# Values estimated by a neural network for possibly hypothetical materials (not calculations)

| Formula | Space group | Case | Functional | Remark | Result |
|---|---|---|---|---|---|
| Y2RuO7 | Cmcm | O migration by the vacancy mechanism, path: the easiest | ML-r2SCAN on a learned potential's paths | - | migration barrier 0.79 eV |
| amorphous P81H19 at 2.090 g/cm³ | - | - | ML-r2SCAN+rVV10 | a learned potential made the glass | Young's modulus 52.1 GPa |
| Ag2CdSnSe4 | #7 | (101) face, from the bulk band edges | ML-HSE | - | ionization energy 6.04 eV |
| ZnY4Te7 | #164 | - | ML-r2SCAN+D4 | - | bulk modulus 27.1 GPa |
| Na12Pu8Zr3TiS24 | #63 | substitutional terbium impurity at the zirconium site | ML-HSE | further charges may be stable; 4f levels left out | transition level above valence band (+1/0) 0.12 eV |
| amorphous Si93La7 oxynitride with 38% N | - | - | ML-r2SCAN+rVV10 | a learned potential made the glass | formation energy -2.21 eV/atom |
| BaSrV3FeWO12 | #1 | - | ML-r2SCAN+U | - | shear modulus 54 GPa |
| ZrS3 | #63 | substitutional phosphorus impurity at the sulfur site | ML-r2SCAN+rVV10 with HSE06 band edges | further charges may be stable | transition level above valence band (0/-1) 1.16 eV |
| K6Lu2Ti3Ni4O22 | P-3m1 | - | ML-r2SCAN+U | - | energy of formation -2.07 eV/atom |
| Co2ZnGe2 | #51 | (011) face | ML-r²SCAN | - | work function 4.60 eV |
| amorphous ZnAsSb (atomic ratio Zn:As:Sb = 6:60:34) | - | - | ML-r2SCAN+rVV10 | a learned potential made the glass | Young's modulus 34.2 GPa |
| Ti2TaRh5 | #55 | - | ML-r²SCAN | - | plasma frequency 2.56 eV |